Throughout this document, values are a machine-learned model's estimates of what the named functional would produce, not calculations or measurements. Some random noise has been added.

Surrogate r2SCAN work of separation for the Sb(0001)/Si-ended W5Si3(110) (W5Si3 structure) stack with 7.5e14 atoms/cm² of Cl between the layers (remark: not checked against measurements): 0.1 J/m².
Estimated work of separation for a film of Pt3Sn(111) on V-ended VB2(0001) (aluminium diboride structure) with S impurities at 6.0e14 cm⁻² at the interface (remark: not checked against measurements) (surrogate r2SCAN): 1.1 J/m2.
For the Cu(111)/NiGe(111) (MnP structure) stack with S at a coverage of 2/3 ML between the layers (remark: not checked against measurements), the film-substrate work of separation (including relaxation, with the impurity remaining on the surface where it is more stable) at the surrogate r2SCAN level of theory is about 0.8 J/m2.
The predicted work of separation for Au(001) in contact with CrB-type TaB(101) across an interface containing C at an areal density of 6.4 nm^-2 (remark: this method has passed no lab check, and failed one on pairs that react), using surrogate r2SCAN+rVV10, is 1.9 J/m².
For a system consisting of a layer of Ag(001) on a substrate of Al-ended Ti2AlN(0001) (211 MAX structure) with O at a coverage of 0.64 ML sandwiched between them (remark: this method has passed no lab check, and failed one on pairs that react), the surrogate r2SCAN+rVV10 relaxed work of adhesion is 1.1 J/m2.
